Neural-network predictions for known or invented materials (not first-principles results)

ML-r²SCAN with HSE06's shift run on amorphous As16Se48S36 (remark: a learned potential made the glass; this method failed a lab check) finished: estimated Tauc gap energy ET = 1.72 eV
ML-r²SCAN with HSE06's shift run on a-Zr0.62Al0.31Y0.07O0.724N0.724 (remark: a learned potential made the glass; this method failed a lab check) finished: estimated Tauc gap energy ET = 3.25 eV